These calculated values have been blurred a little, so none is exact.

Estimated binding energy (positive if they attract) (v_Si(-1) + Li_i(+1) → v_Si–Li_i(0)) for the lithium interstitial complexed with a vacant silicon site in low quartz (SiO2) (remark: the host may rearrange around v_Si–Li_i(0)) (approximate hybrid DFT (HSE06)): 2.57 eV.
For F on O's site next to Ge on Y's site in cubic Y2O3 (Ia-3), approximate DFT (r2SCAN) gives the binding energy (positive if they attract) (F_O(+1) + Ge_Y(-1) → F_O–Ge_Y(0)) as about 1.27 eV.
As for substitutional silicon complexed with substitutional gallium in diamond-cubic Ge, the binding energy (positive if they attract) (Fermi level at mid-gap) with approximate hybrid DFT (HSE06) comes out at -0.18 eV.
Density functional theory with approximate hybrid DFT (HSE06) puts the binding energy (positive if they attract) (Fermi level at the conduction band's bottom) for a vacant zinc site complexed with magnesium substituting for zinc in wurtzite ZnO (P6_3mc) at -0.16 eV.
Next is a vacant oxygen site complexed with zirconium substituting for scandium in cubic Sc2O3, where approximate DFT (r2SCAN) puts the binding energy (positive if they attract) (Zr_Sc(0) + v_O(0) → Zr_Sc–v_O(0)) at 0.69 eV.
In this work, the binding energy (positive if they attract) (Sr_Hf(0) + Ti_Hf(0) → Sr_Hf–Ti_Hf(0)) for titanium substituting for hafnium complexed with strontium substituting for hafnium in HfZrO4 (Pc, chemically ordered alloy) (remark: the host may rearrange around Sr_Hf–Ti_Hf(0)) at the approximate hybrid DFT (HSE06) level is 0.3 eV.
Based on approximate DFT (r2SCAN), the binding energy (positive if they attract) (N_O(0) + Sn_Ga(+1) → N_O–Sn_Ga(+1)) for tin substituting for gallium complexed with nitrogen substituting for oxygen in InGaZnO4 (P2/m, chemically ordered alloy) is estimated at about -0.2 eV.
The table lists the approximate hybrid DFT (HSE06) binding energy (positive if they attract) (F_S(-1) + O_S(0) → F_S–O_S(-1)) for oxygen substituting for sulfur complexed with fluorine substituting for sulfur in molybdenite (MoS2) (P6_3/mmc) as about 0.52 eV.
